# Predictions of a model fitted to DFT for materials that may not exist (not simulated directly)

tetragonal AgY₂AsSe₂ [I4̄m2, No. 119], neutral Ag vacancy (VAg), Ag-rich
functional: ML-r2SCAN+rVV10
defect formation energy: 0.15 eV

monoclinic La₂Y₂HoPu [C2/c, No. 15], neutral Y vacancy (VY), Y-rich
functional: ML-r2SCAN
defect formation energy: 1.64 eV

triclinic strontium metasilicate [P1̄, No. 2], neutral Si vacancy (VSi), Si-rich
functional: ML-r2SCAN
defect formation energy: 12.47 eV

tetragonal ordered Mg₀.₅Zn₀.₅Te [I4̄2d, No. 122], neutral Zn vacancy (VZn), Zn-rich
functional: ML-r2SCAN+rVV10
defect formation energy: 3.15 eV

cubic ordered BaTe₀.₇₅Se₀.₂₅ [P4̄3m, No. 215], neutral Te vacancy (VTe), Te-rich
functional: ML-r2SCAN+rVV10
defect formation energy: 4.44 eV

rhombohedral LiY₂CuSe₄ [R3m, No. 160], neutral Y vacancy (VY), Y-rich
functional: ML-r2SCAN+rVV10
defect formation energy: 7.34 eV

monoclinic EuMoO₄F [P2₁/c, No. 14], neutral Mo vacancy (VMo), Mo-rich
functional: ML-r2SCAN
defect formation energy: 10.96 eV

Th3IrC4 [Immm], neutral Th vacancy, Th-rich
functional: ML-r2SCAN
defect formation energy: 4.34 eV

trigonal Ta₆C₂N [P3̄1m, No. 162], neutral N vacancy (VN), N-rich
functional: ML-r2SCAN
defect formation energy: 3.39 eV

tetragonal WPd₉Cu₂ [P4/mmm, No. 123], neutral Pd vacancy (VPd), Pd-rich
functional: ML-r2SCAN
defect formation energy: 1.27 eV

rhombohedral Cr₃Cu₂Zn₇ [R3̄m, No. 166], neutral Cu vacancy (VCu), Cu-rich
functional: ML-r2SCAN
defect formation energy: 0.75 eV

CdIn4Sb4S [C2/c], neutral S vacancy, S-rich
functional: ML-r2SCAN+rVV10
defect formation energy: 2.75 eV

rhombohedral MgInAlS₄ [R3m, No. 160], neutral S vacancy (VS), S-rich
functional: ML-r2SCAN
defect formation energy: 2.22 eV

tetragonal CoRhAs [P4/nmm, No. 129], neutral Rh vacancy (VRh), Rh-rich
functional: ML-r2SCAN
defect formation energy: 0.61 eV

hexagonal scandium monotelluride [P6₃/mmc, No. 194], neutral Sc vacancy (VSc), Sc-rich
functional: ML-r2SCAN+rVV10
defect formation energy: 0.61 eV

orthorhombic CsGa₃Te₄ [Cmmm, No. 65], neutral Cs vacancy (VCs), Cs-rich
functional: ML-r2SCAN+rVV10
defect formation energy: 3.18 eV

monoclinic HgTl₄Te₃ [P2/c, No. 13], neutral Te vacancy (VTe), Te-rich
functional: ML-r2SCAN+rVV10
defect formation energy: 1.31 eV

double perovskite Ba₂MgUO₆, neutral O vacancy (VO), O-rich
functional: ML-r2SCAN
defect formation energy: 4.81 eV

monoclinic RbTl(CO₃)₂ [C2/c, No. 15], neutral O vacancy (VO), O-rich
functional: ML-r2SCAN+U
defect formation energy: 2.56 eV

W4Rh9O18 [P-1], neutral O vacancy, O-rich
functional: ML-r2SCAN
defect formation energy: 3.78 eV

Sn4GeTe4Se [R3m], neutral Se vacancy, Se-rich
functional: ML-r2SCAN
defect formation energy: 2.30 eV

orthorhombic Sr₂LaGaO₅ [Fmmm, No. 69], neutral O vacancy (VO), O-rich
functional: ML-r2SCAN
defect formation energy: 4.88 eV

tetragonal RbIrO₄ [I4₁/a, No. 88], neutral O vacancy (VO), O-rich
functional: ML-r2SCAN
defect formation energy: 0.81 eV

hexagonal Fe₃Ru [P6̄m2, No. 187], neutral Fe vacancy (VFe), Fe-rich
functional: ML-r2SCAN
defect formation energy: 1.57 eV

rhombohedral strontium manganite [R3̄, No. 148], neutral O vacancy (VO), O-rich
functional: ML-r2SCAN
defect formation energy: 3.39 eV

orthorhombic BiGa₈O₇ [Cmmm, No. 65], neutral Ga vacancy (VGa), Ga-rich
functional: ML-r2SCAN
defect formation energy: 0.75 eV

triclinic ScPaTaGaPb₄O₁₂ [P1̄, No. 2], neutral O vacancy (VO), O-rich
functional: ML-r2SCAN
defect formation energy: 4.68 eV

triclinic strontium pyrovanadate [P1̄, No. 2], neutral vanadium vacancy (Vac_V), V-rich
functional: ML-r2SCAN
defect formation energy: 11.63 eV

rhombohedral TiTa₁₇C₉ [R3m, No. 160], neutral C vacancy (VC), C-rich
functional: ML-r2SCAN
defect formation energy: 2.39 eV

cubic LaW₄P₁₂ [Im3̄, No. 204], neutral W vacancy (VW), W-rich
functional: ML-r2SCAN
defect formation energy: 2.64 eV

triclinic ZnNiSn₂O₆ [P1, No. 1], neutral Zn vacancy (VZn), Zn-rich
functional: ML-r2SCAN+U
defect formation energy: 6.25 eV

CdAg2Ge2PbSe3S4 [P1], neutral Se vacancy, Se-rich
functional: ML-r2SCAN+rVV10
defect formation energy: 1.47 eV